Source of all values: a machine-learned model estimating the named method's output, not calculations or measurements. Some random noise has been added.

The ML-DFT-r2SCAN number for the interfacial dopant segregation energy of a single ruthenium interstitial at the interface of Si(111) with an overlayer of YS (remark: an idealized interface) is -1.6 eV.
With exchange and correlation described by ML-DFT-HSE06, the binding energy (positive if they attract) (between neutral defects) for a vacancy–P defect pair (VB–PN) in hexagonal boron nitride is 6.55 eV.
Density functional theory with ML-r2SCAN+rVV10 puts the relaxed work of separation for a film of Ni(001) on PdCoO2(01-12) with chromium at an areal density of 8.7 nm^-2 at the interface (remark: this method has passed no lab check, and failed one on pairs that react) at about 3.3 J/m².
In this work, the complex binding energy (neutral defects, energy cost of separating the pair) for a vacancy of Zr next to Ti on Si's site in ZrSiO4 (I41/amd) at the ML-DFT-HSE06 level is 1.08 eV.
The predicted solute segregation energy (energy with the dopant at its preferred interface site less that with it in the semiconductor) for one phosphorus atom in place of a host Si atom sitting between the Hf5Ge3 film and the Si(100) surface (remark: an idealized interface), using ML-DFT-r2SCAN, is -0.69 eV.
If you need the E_bind (neutral pair from neutral constituents, energy released on pairing) for Ti on Al's site next to interstitial Ag in theta-Al2O3 (C2/m), ML-DFT-HSE06 gives about 0.6 eV.
For Mg on Ge's site next to interstitial Cr in diamond-cubic Ge (Fd-3m), we find the ML-DFT-HSE06 binding energy Eb (energy cost of separating the pair) for neutral pair from neutral constituents to be 1.91 eV.
The table lists the ML-DFT-HSE06 binding energy Eb (energy cost of separating the pair) for neutral defects for a vacancy–zirconium defect pair (Vac_S–Zr_Zn) in zinc-blende ZnS as about 1.94 eV.
With the ML-DFT-HSE06 functional, the pair binding energy (positive means attraction) for neutral pair from neutral constituents for Agᵢ-Niᵢ in wurtzite GaN works out to 2.36 eV.
Property: dopant segregation energy; system: the C49-TiSi2 (C49)/SiGe(110) heterointerface hosting a single platinum interstitial (remark: an idealized interface); ML-DFT-r2SCAN value: -2.8 eV.
We report the ML-DFT-HSE06 binding energy (neutral defects, > 0 is attractive) for the Na–Pd complex (Na_{i}–Pd_{i}) in HfO2 (Pca2_1) as about 2.0 eV.
In ML-DFT-HSE06, the binding energy for neutral defects (energy released on pairing) associated with Fe on Sn's site next to N on O's site in alpha-SnO (P4/nmm) is 0.5 eV.
Evaluating the interface segregation energy (lowest-energy interface site minus semiconductor bulk site) for gallium on the Si sublattice at the plane of contact between Yb3Ge5 and Si(111) (remark: an idealized interface) with ML-DFT-r2SCAN gives -0.49 eV.
For the E_bind for neutral pair from neutral constituents (> 0 is attractive) of the Pd_{Ge}–Mo_{Ge} center in diamond-cubic Ge, ML-DFT-HSE06 yields 0.4 eV.
Result for a vacancy decorated with one Zn and three Ga on adjacent substitutional sites in Ge (remark: all defects neutral), ML-DFT-HSE06 level, overall binding energy: 2.9 eV.
ML-DFT-r2SCAN relaxed separation energy per unit area for the Pt(111)/Ga-terminated Ti2GaC(0001) junction incorporating fluorine at a coverage of 3/4 ML (remark: not checked against measurements): 2.2 J/m².
